Estimates, from a fitted model

Columns: ML-estimated band gap [eV]; ML-estimated polycrystalline shear modulus [gigapascals]; ML-estimated formation enthalpy [eV atom⁻¹]; ML-estimated θ_D [kelvins]
AuIn0.96Al0.04Se2: 0.87 14 -0.37 152
Sb₂SiS₃: 1.63 14 -0.43 213
SnAg₂BaO₄: 2.10 25 -1.55 241
Ti0.97Ni0.03F2 (Fm-3m): 3.12 34 -3.25 431
Gd₃PS₂O₁₁: 6.21 42 -2.85 389
AgP₁₄.₉Sb₀.₁: 1.42 21 -0.03 325
Al₄Ge₀.₉₈Si₀.₀₂S₇: 3.44 22 -1.16 348
SmCr₀.₉₆Be₀.₀₄O₄: 1.35 48 -2.79 411